Estimated by a model fitted to DFT

{"compound": "BaZnF4 (110) with a LiI (111) overlayer", "method": "estimated r2SCAN+rVV10", "work of separation per unit area [J/m2]": 0.8}
{"compound": "SrV2O6 (100) with a RuAl (111) overlayer", "method": "estimated r2SCAN+rVV10", "remark": "this method failed a lab check: work of separation", "work of separation per unit area [J/m2]": 0.99}